| Compound | Symmetry | Theory | Remark | Result |
|---|---|---|---|---|
| CuRb2CsO | P4/mmm | ML-r2SCAN+rVV10 | - | estimated electronic band gap 0.00 eV |
| GaCd2CuS4 | I-42m | ML-r2SCAN+rVV10 | without LO-TO splitting | top zone-centre optical mode 341 cm-1 |
| Ia-3 Gd2O3(110) on Pm-3m CsCl(110) | - | ML-r2SCAN+rVV10 with HSE06 band edges | 4f levels left out | VBO (Gd2O3 − CsCl) 1.03 eV |
| Fe3Tl2Sb5O15 | Pmma | ML-hybrid DFT (HSE06) | - | estimated electronic band gap 2.00 eV |